These calculated values have been blurred a little, so none is exact

yttrium oxyfluoride in R$\bar{3}$m, no. 166, platinum interstitial migration, rhombohedral, neutral
functional: approximate DFT (r2SCAN)
ΔE$_{m}$ for migration in the (0 0 1) plane: 1.46 eV

zircon-type ZrSiO$_{4}$, phosphorus replacing silicon ($\mathrm{P_{Si}}$)
functional: approximate hybrid DFT (HSE06)
(+1/−1) thermodynamic transition level above the valence band edge: 5.16 eV

carbon in Fd$\bar{3}$m, no. 227, vacancy–magnesium defect pair ($\mathrm{V_{C}}$–$\mathrm{Mg_{C}}$)
functional: approximate hybrid DFT (HSE06)
binding energy (positive means attraction) for $\mathrm{Mg_{C}}^{-1}$ + $\mathrm{V_{C}}^{0}$ -> ($\mathrm{Mg_{C}}$-$\mathrm{V_{C}}$)$^{-1}$: 8.78 eV

monoclinic HfO2 in P21/c, Sc on Hf's site next to interstitial F
functional: approximate hybrid DFT (HSE06)
remark: Sc_Hf–F_i(0) can rearrange into a lower defect; the host may rearrange around Sc_Hf–F_i(0); Sc_Hf–F_i can rearrange into a lower defect; the host may rearrange around F_i(0); F_i can rearrange into a lower defect
binding energy (positive means attraction) for $\mathrm{Sc_{Hf}}^{0}$ + $\mathrm{F_{i}}^{0}$ -> ($\mathrm{Sc_{Hf}}$-$\mathrm{F_{i}}$)$^{0}$: 1.31 eV

2H-tungsten disulfide, vacancy–nitrogen defect pair ($\mathrm{V_{W}}$–$\mathrm{N_{S}}$)
functional: approximate hybrid DFT (HSE06)
remark: N_S–v_W(-3) may not be converged
(−2/−3) thermodynamic transition level above the valence band edge: 1.3 eV

β-Ga2O3 in C2/m, Al on Ga's site next to Be on Ga's site
functional: approximate hybrid DFT (HSE06)
(0/−1) thermodynamic transition level above the valence band edge: 1.24 eV

cubic zinc telluride, vacancy–aluminum defect pair ($\mathrm{V_{Te}}$–$\mathrm{Al_{Zn}}$)
functional: approximate hybrid DFT (HSE06)
remark: Al_Zn–v_Te can rearrange into a lower defect; v_Te can rearrange into a lower defect
binding energy (positive means attraction) for $\mathrm{Al_{Zn}}^{+1}$ + $\mathrm{V_{Te}}^{+2}$ -> ($\mathrm{Al_{Zn}}$-$\mathrm{V_{Te}}$)$^{+3}$: -1.54 eV

ordered Hf$_{0.5}$Zr$_{0.5}$O$_{2}$ in Pc, no. 7, tungsten–gallium defect pair ($\mathrm{W_{Hf}}$–$\mathrm{Ga_{Hf}}$), atomically ordered alloy
functional: approximate hybrid DFT (HSE06)
remark: a level of Ga_Hf–W_Hf may be missing
(+1/0) thermodynamic transition level above the valence band edge: 3.57 eV

3C-silicon carbide in F$\bar{4}$3m, no. 216, phosphorus–boron defect pair ($\mathrm{P_{Si}}$–$\mathrm{B_{C}}$)
functional: approximate hybrid DFT (HSE06)
binding energy (positive means attraction) for neutral pair from neutral constituents: 2.49 eV

cobalt in P6$_{3}$/mmc, no. 194, cobalt-vacancy-assisted migration of cobalt-site copper, hcp
functional: approximate DFT (r2SCAN)
migration energy (E$_{m}$) for three-dimensional transport: 0.77 eV

diamond cubic Si in Fd-3m, Se on Si's site next to Sn on Si's site
functional: approximate hybrid DFT (HSE06)
(+2/+1) thermodynamic transition level above the valence band edge: 0.62 eV

cubic yttrium oxide, germanium–fluorine defect pair ($\mathrm{Ge_{Y}}$–$\mathrm{F_{O}}$)
functional: approximate hybrid DFT (HSE06)
binding energy (positive means attraction) for $\mathrm{F_{O}}^{+1}$ + $\mathrm{Ge_{Y}}^{-1}$ -> ($\mathrm{F_{O}}$-$\mathrm{Ge_{Y}}$)$^{0}$: 0.94 eV

boron arsenide in F$\bar{4}$3m, no. 216, arsenic-vacancy-assisted migration of arsenic-site tellurium, zinc-blende, -2 charge state
functional: approximate DFT (r2SCAN)
remark: In r2SCAN the search met a form with two or more host atoms on other elements' sites, 8.0 eV under the path's top; The r2SCAN search in 64 sites also met a path whose top is at only about 7.8 eV; The program warned of excitonic_instability at the lowest form or on the highest hop, so an electronic state may not be the lowest
migration energy (E$_{m}$) for three-dimensional transport: 9.11 eV

hexagonal boron nitride, nitrogen–beryllium defect pair ($\mathrm{N_{B}}$–$\mathrm{Be_{B}}$)
functional: approximate hybrid DFT (HSE06)
(+1/0) thermodynamic transition level above the valence band edge: 0.93 eV

α-quartz GeO2 in P3121, N on O's site next to P on Ge's site
functional: approximate hybrid DFT (HSE06)
binding energy (positive means attraction) for E$_{F}$ at midgap: 0.68 eV

diamond-cubic germanium, germanium vacancy ($\mathrm{V_{Ge}}$)
functional: approximate hybrid DFT (HSE06)
remark: at or just beyond a band edge in HSE06
(+1/0) thermodynamic transition level above the valence band edge: 0.2 eV